{"formula": "Sr₄Ga₈Sn₃S₆", "sg": "Cc", "xc": "ML-GW (G0W0@r²SCAN)", "estimated band gap [eV]": 1.13}
{"formula": "CoRhGe", "sg": "P4/nmm", "xc": "ML-HSE06", "estimated band gap [eV]": 0.00}
{"formula": "BaSrCo₂Si₂N₆", "sg": "P2₁", "xc": "ML-HSE06", "estimated band gap [eV]": 1.74}
{"formula": "Rb₂Ag₅F₉", "sg": "P6̄m2", "xc": "ML-HSE06", "estimated band gap [eV]": 0.00}